Formula  Symmetry  Functional  Formation energy per atom [eV/atom]
SnNb₂O₄  P-1, No. 2  ML-r2SCAN+U  -2.33